{"formula": "C15H12CuIN2O", "sg": "P-1", "xc": "ML-r²SCAN+rVV10", "effective hole mass [m0]": 8.9}